{"compound": "zirconium tantalum tungsten carbide (ZrTa10W2C7)", "space_group": "Ibam", "system": "(011) surface", "method": "ML-RPBE", "RPBE-calculated hydrogen adsorption energy ΔE_H* [eV]": -1.01}
{"compound": "zirconium rhodium germanide (Zr6Rh7Ge16)", "space_group": "Fm-3m", "system": "(111) surface", "method": "ML-DFT-r2SCAN", "r²SCAN adsorption energy of H [eV]": -0.69}